Estimated by a model fitted to DFT

With estimated HSE06, we obtain for S interstitial migration in 4H-SiC (q=+1) a migration barrier of 1.94 eV.

Calculations on Lu on Hf's site next to interstitial Be in monoclinic HfO2 [P21/c] with ML-predicted HSE06 yield a pair binding energy for Lu_Hf⁻ + Beᵢ⁰ ⇌ (Lu_Hf–Beᵢ)⁻ (energy cost of separating the pair) of 0.15 eV.